Estimated by a model fitted to DFT

Calculations on PtS(100) deposited on YSF(0001) with ML-estimated r2SCAN+rVV10 yield a work of interfacial separation of 0.8 J/m2. Calculations on Cu3TaSe4(110) deposited on LaCrO3(100) with ML-estimated r2SCAN+rVV10 yield a work of interfacial separation of 1 J/m2.